Surrogate-model predictions

alpha-quartz SiO2 (P3221), Ag on Si's site next to interstitial Fe
functional: ML-predicted DFT-HSE06
remark: shallow levels aren't counted
E(−2/−3) - E_VBM: 6.88 eV

α-Al2O3, defect pair of an iron interstitial defect and a hydrogen interstitial defect
functional: ML-predicted DFT-HSE06
remark: shallow levels aren't counted
acceptor ionization energy (0/−1): 6.12 eV

monoclinic HfO2, defect pair of a hydrogen interstitial defect and a lithium interstitial defect
functional: estimated DFT-HSE06
remark: shallow levels aren't counted
E(+2/0) - E_VBM: 3.71 eV

4H-SiC (P63mc), defect pair of a silver dopant on a carbon site and a nitrogen dopant on a carbon site
functional: ML-predicted DFT-HSE06
remark: shallow levels aren't counted
E(+1/0) - E_VBM: 0.98 eV

ordered Hf0.5Zr0.5O2 (Pc), defect pair of a fluorine dopant on an oxygen site and a scandium dopant on a zirconium site, an ordered alloy
functional: ML-predicted DFT-HSE06
remark: shallow levels aren't counted
E(+1/0) - E_VBM: 0.5 eV

wurtzite AlN (P63mc), defect pair of a hafnium dopant on an aluminum site and a tin dopant on an aluminum site
functional: ML-predicted DFT-HSE06
remark: shallow levels aren't counted
acceptor ionization energy (0/−1): 4.88 eV